The (001) face of monoclinic CsNaCdSiTe₄ (space group C2/c) was studied in ML-DFT-r2SCAN, where its IP equals 4.43 eV.
N vacancy in Ba2Si5N8 (space group Pmn21) was studied in ML-DFT-HSE06 (remark: further charges may be stable), where its (0/-) acceptor level above the valence band equals 3.49 eV.
monoclinic hafnium tungstate (space group C2/c) was studied in ML-HSE06, on the structure from r2SCAN, where its ion-clamped dielectric constant from the HSE06 hybrid functional equals 4.02.
Within ML-r2SCAN with HSE06 band edges, interstitial H in orthorhombic SrAgScSe₂S (space group Cmcm) (in the growth environment that most promotes this defect) (remark: further charges may be stable) is found to have an energy of defect formation with the Fermi level at the gap centre of 1.89 eV.
Within ML-DFT-r2SCAN, Co2Ag5Pd (space group Pbam) is found to have a plasma frequency ωp of 5.06 eV.
The (101) surface of Cr(SH)S (space group Pnma) was studied in ML-DFT-r2SCAN, where its surface energy σ equals 0.47 J m-2.
Within ML-r2SCAN+rVV10, the (100) face of monoclinic PdRh₃Te₈ (space group C2/m) is found to have a surface energy σ of 0.54 J m-2.
The (112̄3) face of hexagonal Cr₂Co₃N (space group P6̄m2) was studied in ML-DFT-r2SCAN, where its workfunction equals 4.33 eV.
The dilute limit of Ga doping in rhodium metal was studied in ML-DFT-r2SCAN, where its heat of solution ΔH_sol from the pure element equals -1.23 eV.
Within ML-r2SCAN with HSE06 band edges, PdTe₂ on an InAlP₂(001) substrate (remark: this method failed a lab check) is found to have an Ec − EF at the interface of 1.25 eV.
P4/nmm SrTiN2(001) on Cmc21 Bi2SiO5(100) was studied in ML-r2SCAN+rVV10 with HSE06 band edges, where its valence band offset Ev(SrTiN₂) − Ev(Bi₂SiO₅) equals 1.74 eV.
Within ML-r2SCAN+rVV10, amorphous Zr44W26Fe17Nb13 oxide (remark: a learned potential made the glass) is found to have a volumetric mass density of 5.49 g/cm3.
Within ML-r2SCAN+rVV10, a stack of two ScSe₃ monolayers (remark: this method failed a lab check) is found to have a reversible work of separation per unit interface area of 0.380 J m-2.
the In₀.₁₂₅Al₀.₂₅Ga₀.₆₂₅As/GaAs₀.₈₁₂₅Sb₀.₁₈₇₅ heterojunction, pseudomorphic on GaAs(110) was studied in ML-HSE06+SOC (remark: this method failed a lab check), where its conduction band offset Ec(GaAs₀.₈₁₂₅Sb₀.₁₈₇₅) − Ec(In₀.₁₂₅Al₀.₂₅Ga₀.₆₂₅As) equals -0.09 eV.
the BaSn₀.₂₅Ti₀.₇₅O₃/Ba₀.₅Ca₀.₅ZrO₃ heterojunction, pseudomorphic on Ba₀.₅Pb₀.₅SnO₃(001) was studied in an ML model of a dielectric-dependent hybrid+SOC (remark: this method failed a lab check), where its valence band offset Ev(BaSn₀.₂₅Ti₀.₇₅O₃) − Ev(Ba₀.₅Ca₀.₅ZrO₃) equals 0.53 eV.
Within ML-r2SCAN+rVV10 with HSE06 band edges, F4̄3m CuBr(110)/F4̄3m ScAuSn(110) is found to have a valence band offset Ev(CuBr) − Ev(ScAuSn) of -1.47 eV.
rhombohedral HfZr₂NiGe₄ (space group R3̄m) was studied in ML-DFT-r2SCAN, where its G equals 67 GPa.
tetragonal Ba₂CoI₄Br₂F₂₄ (space group P4mm) was studied in ML-DFT-HSE06, where its estimated E_gap equals 3.87 eV.
Within ML-r2SCAN+rVV10, a Fm3̄m LiF(100)/Pnma CuSbSe₂(001) junction (remark: this method failed a lab check) is found to have a work of separation (WoS) of 0.19 J m-2.
Within ML-DFT-r2SCAN, amorphous Y90W10 oxide (remark: a learned potential made the glass) is found to have a static dielectric constant of 18.8.
the Zn₀.₂₅Mg₀.₇₅S₀.₆₂₅Te₀.₃₇₅/GaAs₀.₅₆₂₅Sb₀.₄₃₇₅ heterojunction, pseudomorphic on Hg₀.₆₂₅Cd₀.₃₇₅S(001) was studied in ML-HSE06+SOC (remark: this method failed a lab check), where its valence band offset Ev(Zn₀.₂₅Mg₀.₇₅S₀.₆₂₅Te₀.₃₇₅) − Ev(GaAs₀.₅₆₂₅Sb₀.₄₃₇₅) equals -1.22 eV.
Within ML-DFT-HSE06, the (112̄0) face of rhombohedral aluminium vanadate (space group R3̄) (from the bulk band edges) is found to have an IP of 9.78 eV.
RbBe2(GaO3)F2 (space group R32) was studied in ML-DFT-HSE06, where its ε∞ equals 2.28.
F migration by the vacancy mechanism in Rb2ScSi4O10F (space group I4/m) (charge: -1, path: the easiest) was studied in ML-r2SCAN on a learned potential's paths, where its Em equals 1.41 eV.
the AlPO₄(101̄2) (berlinite type)/Ir(111) interface was studied in ML-r2SCAN+rVV10 with HSE06 band edges, where its Ec − EF at the interface equals 3.35 eV.
melt-quenched amorphous titanium niobium oxide (Ti₀.₆Nb₀.₄O₂.₂) was studied in ML-r2SCAN+rVV10 (remark: a learned potential made the glass), where its volumetric mass density equals 4.20 g/cm3.
Within ML-DFT-HSE06, the (110) face of double perovskite Sr₂CoNbO₆ (space group Fm3̄m) (from the bulk band edges) is found to have an IP of 7.61 eV.
orthorhombic DyCrSe₃ (space group Pnma) was studied in ML-r2SCAN+rVV10, where its mh equals 0.53 mₑ.
melt-quenched amorphous Se-P (7 at.% P, balance Se) was studied in ML-r2SCAN+rVV10 (remark: a learned potential made the glass), where its Young's modulus equals 11.9 GPa.
Si/Si0.9375Ge0.0625 on Si0.75Ge0.25(001) was studied in ML-HSE06+SOC (remark: this method failed a lab check), where its valence band offset Ev(Si) − Ev(Si₀.₉₃₇₅Ge₀.₀₆₂₅) equals -0.03 eV.
Within ML-DFT-r2SCAN, orthorhombic Y₄AlFeCu₂ (space group Amm2) is found to have a plasma frequency ωp of 2.14 eV.
Within ML-r2SCAN+rVV10 with HSE06 band edges, Sb(0001) on Zr-ended CaZrO3(010) (orthorhombic perovskite structure) is found to have an Ec − EF at the interface of 3.02 eV.